Predictions of a model fitted to DFT for known or invented materials (not simulated directly).

Task: estimate the ML-r2SCAN result for TaGaPb2O6 (space group C2/m, #12).
Answer: predicted VBM–CBM gap 2.97 eV

Q: What does ML-r2SCAN0 give for C4H4O4 (space group Pc, #7)?
A: The ε(0) is 3.93.

Task: estimate the ML-r2SCAN result for the ZrO2/Bi3Hf interface (remark: a learned potential made the glass).
Answer: unrelaxed W_sep 1.17 J m⁻²

Task: estimate the ML-PBEsol result for InNb4Ti3 (space group Cmmm, #65).
Answer: heat of formation -0.02 eV/atom

Task: estimate the ML-r2SCAN result for CoSi2/AlGaN2(0001).
Answer: interfacial energy γ 1.45 J m⁻²

Task: estimate the ML-r2SCAN+rVV10 with HSE06 band edges result for the interface between Bi(0001) and Sb2O3(100) (valentinite structure).
Answer: φ_Bn 1.35 eV

Task: estimate the ML-r2SCAN result for the (210) surface of Na9YCu4Te8 (space group Pnma).
Answer: surface energy 0.32 J m⁻²

Q: What does ML-r2SCAN+rVV10 give for CuZn(110) on B-ended ZrB2(0001) (aluminium diboride structure) (remark: this method failed a lab check)?
A: The ideal work of separation is 3.77 J m⁻².